Output of a DFT surrogate for real and hypothetical materials.

compound & space group & system & theory & remark & result \\
\hline
Mg$_9$Ca$_3$Ge$_2$ & No. 71 & - & ML-r2SCAN & - & interband ε2 (3 eV) 9 \\
In3GaCu4Au14 & P42nm & - & ML-r2SCAN & - & states at Fermi level 0.29 per eV per atom \\
KCa$_2$Si$_3$O$_9$H & No. 2 & V$_{\mathrm{H}}$ & ML-HSE06 & further charges may be stable & transition level below conduction band (+1/0) 6.4 eV \\
NbLa$_2$NaO$_6$ & No. 14 & calculated at 300 K & ML-r2SCAN & - & lattice thermal conductivity 2.1 W/(m K) \\